Output of a DFT surrogate for materials that may not exist (not simulated directly)

Calculations on amorphous Ga79N21 oxide with ML-r²SCAN (remark: a learned potential made the glass) yield a static relative permittivity ε_r of 11.
With ML-r²SCAN, we obtain for TePbGaAlOx glass (Te:Pb:Ga:Al = 34:29:19:18) (remark: a learned potential made the glass) a static relative permittivity ε_r of 15.
With ML-r²SCAN, we obtain for AlSiGeOx glass (Al:Si:Ge = 65:23:12) (remark: a learned potential made the glass) a static relative permittivity ε_r of 7.4.
Calculations on In–Sn–Te–Se glass (4 at.% In, 2 at.% Sn, 20 at.% Te and 74 at.% Se) with ML-r²SCAN (remark: a learned potential made the glass) yield a static relative permittivity ε_r of 16.
Calculations on amorphous Hf55Se45 oxide with ML-r²SCAN (remark: a learned potential made the glass) yield a static relative permittivity ε_r of 12.
Calculations on Zn-B-O-N glass (cation ratio Zn:B = 87:13, N/(N+O) = 0.32) with ML-r²SCAN (remark: a learned potential made the glass) yield a static relative permittivity ε_r of 12.
Calculations on bismuth aluminum oxide glass (Bi0.9Al0.1O1.5) with ML-r²SCAN (remark: a learned potential made the glass) yield a static relative permittivity ε_r of 24.
With ML-r²SCAN, we obtain for Si-Zn-O-N glass (cation ratio Si:Zn = 84:16, N/(N+O) = 0.36) (remark: a learned potential made the glass) a static relative permittivity ε_r of 6.5.
Calculations on GeMgLaOx glass (Ge:Mg:La = 65:27:8) with ML-r²SCAN (remark: a learned potential made the glass) yield a static relative permittivity ε_r of 10.
Calculations on hafnium titanium aluminum oxide glass (Ti/(Hf+Ti+Al) = 0.11, Al/(Hf+Ti+Al) = 0.07) with ML-r²SCAN (remark: a learned potential made the glass) yield a static relative permittivity ε_r of 19.
Calculations on BLaTiSiOx glass (B:La:Ti:Si = 58:30:7:5) with ML-r²SCAN (remark: a learned potential made the glass) yield a static relative permittivity ε_r of 11.
With ML-r²SCAN, we obtain for SiPLaOx glass (Si:P:La = 44:34:22) (remark: a learned potential made the glass) a static relative permittivity ε_r of 7.4.
With ML-r²SCAN, we obtain for LaHfBiOx glass (La:Hf:Bi = 49:40:11) (remark: a learned potential made the glass) a static relative permittivity ε_r of 23.
With ML-r²SCAN, we obtain for Si–As–Se glass (9 at.% Si, 23 at.% As and 68 at.% Se) (remark: a learned potential made the glass) a static relative permittivity ε_r of 9.
Calculations on amorphous Co66La34 oxynitride with 5% N with ML-r²SCAN (remark: a learned potential made the glass) yield a static relative permittivity ε_r of 18.
Calculations on AlBZnTaOx glass (Al:B:Zn:Ta = 75:12:9:4) with ML-r²SCAN (remark: a learned potential made the glass) yield a static relative permittivity ε_r of 9.
With ML-r²SCAN, we obtain for Si-Ba-Sc-O-N glass (cation ratio Si:Ba:Sc = 52:36:12, N/(N+O) = 0.6) (remark: a learned potential made the glass) a static relative permittivity ε_r of 13.
With ML-r²SCAN, we obtain for In–Te–Se–S glass (15 at.% In, 35 at.% Te, 20 at.% Se and 30 at.% S) (remark: a learned potential made the glass) a static relative permittivity ε_r of 23.
Calculations on Ge–As–Sb–Se glass (18 at.% Ge, 12 at.% As, 8 at.% Sb and 62 at.% Se) with ML-r²SCAN (remark: a learned potential made the glass) yield a static relative permittivity ε_r of 11.
Calculations on Al-Hf-La-O-N glass (cation ratio Al:Hf:La = 71:18:11, N/(N+O) = 0.13) with ML-r²SCAN (remark: a learned potential made the glass) yield a static relative permittivity ε_r of 13.
Calculations on Ge–As–Te–Se glass (10 at.% Ge, 16 at.% As, 35 at.% Te and 39 at.% Se) with ML-r²SCAN (remark: a learned potential made the glass) yield a static relative permittivity ε_r of 16.
Calculations on SiCaZrOx glass (Si:Ca:Zr = 71:20:9) with ML-r²SCAN (remark: a learned potential made the glass) yield a static relative permittivity ε_r of 6.6.
Calculations on B-Si-Te-O-N glass (cation ratio B:Si:Te = 44:34:22, N/(N+O) = 0.19) with ML-r²SCAN (remark: a learned potential made the glass) yield a static relative permittivity ε_r of 6.6.
Calculations on Ga–Si–As–S glass (15 at.% Ga, 9 at.% Si, 25 at.% As and 51 at.% S) with ML-r²SCAN (remark: a learned potential made the glass) yield a static relative permittivity ε_r of 10.